# Values estimated by a neural network (not calculations)

ML-r2SCAN+rVV10 predicts that ordered Ge2Te0.25Se0.75 (Pbcn, no. 60) has a vibrational free energy (50 K) of 27.5 meV/atom.